Estimates, from a fitted model

# ML-estimated direct energy gap [eV]; ML-estimated melting point T_m [K]
Na3Cr3PdSe8: 0.91 1100
YbIn2O4: 2.54 2100
PdSnSe3.5O0.5: 1.11 910
K2Ga2SeO3 (#15): 3.88 1300
Na2InS3: 3.17 1000
Ca3.6La0.4Te3: 1.83 1900
K3SmS2Se: 3.34 1300
Rb3Na3Nd6Y2Se15: 2.75 1600
Ge0.95Al0.05: 0.81 870
GeO0.12Se0.88: 1.25 810
TmMnCuSe3: 1.78 1400
Bi(InS2)3: 2.19 1200
La1.2Bi0.8S3: 1.68 1600
BiSI0.98Br0.02: 1.65 820
FeMo4O13: 1.78 1100
H7IO7: 4.84 370
ZnH2C2O4: 5.66 560
YMnCuSe3: 1.71 1400
Nb2S5: 0.89 1300
HoFe2O4: 1.05 1800
LaHfAgS4: 1.88 1600
Mn3Ta1.4V0.6O8: 2.49 1700
Cu0.9Ag0.1In5S8: 1.63 1300
K0.76Cs0.04Fe1.6Se2: 0.97 1100
Eu9SnGe6Co6Se26: 1.44 1200
Al1.02In1.96Ga1.02P3.44As0.56: 2.19 1400
Cs3GaTe3: 2.15 940
Ta0.5Sn0.5N0.5O1.5: 3.01 1800
Pb0.5Sr0.5Ti0.995Zn0.005O3: 3.67 1700
GaCr0.02Ti3.98S8: 0.79 1600
ZrNH: 2.68 2000
Cs2AgBiBr4.2I1.8: 2.40 810